Surrogate-model predictions

Pbcn Mo2C(101) on I4/mmm Hf3Te2(001) by ML-predicted r2SCAN+rVV10 -> W_sep 1.47 J/m2
cubic BaSnO3(110) covered by tetragonal PbTiO3(210) by ML-predicted r2SCAN+rVV10 -> W_sep 2.05 J/m2
Pnma SrNbO3(010) on Pm-3m LiTl(110) by ML-predicted r2SCAN+rVV10 -> W_sep 1.2 J/m2
cubic FeNi3(111) covered by tetragonal NbAs(001) by ML-predicted r2SCAN+rVV10 -> W_sep 4.55 J/m2